Machine-learning estimates for possibly hypothetical materials (not calculations):

- Ca2Si (No. 62), interstitial lithium atom (Li(i)): ML-r2SCAN with HSE06 band edges (remark: further charges may be stable) (+/0) donor level above the valence band 0.7 eV
- CsZnBr3 (No. 194), interstitial bromine (Br(i)): ML-DD-RSH-CAM (remark: further charges may be stable) acceptor ionization energy (0/−) 2.7 eV
- Y4Sn3Sc16 (P4/mmm): ML-PBEsol formation enthalpy -0.2 eV atom⁻¹
- Rb2Y2N2O (11-22) (No. 194): ML-r2SCAN+rVV10 surface energy γ 0.7 J/m2
- Sr4SbPS (No. 107): ML-HSE06 electronic dielectric constant 6.7
- MgRh5In4 (No. 123): ML-r2SCAN elastic shear modulus 75 GPa
- Sc2BeBSe (No. 187): ML-r2SCAN+D4 elastic shear modulus 89 GPa
- Ti-terminated PbTiO3(100) (tetragonal perovskite type)/Ta(110) interface: ML-r2SCAN+rVV10 with HSE06 band edges Ec − EF at the interface 0.3 eV
- film of δ-Ni2Si(101) on cubic AlSb(111)A, coincidence cell 3: ML-r2SCAN+rVV10 (remark: this method failed a lab check) work of separation 2.2 J/m2
- YNbPd2Se5 (No. 8): ML-r2SCAN+rVV10 incompressibility 54 GPa
- Pt(110)/ML GaS contact: ML-r2SCAN+rVV10 work per unit area to rigidly separate the interface 1.3 J/m2
- Hf2Cu–β-Ga2O3(100) interface: ML-r2SCAN interface energy -3.7 J/m2